Y(0001) in contact with LaAlO$_{3}$(10−14) (rhombohedral perovskite structure) | ML-r2SCAN+rVV10 with HSE06 band edges | electron barrier 0.80 eV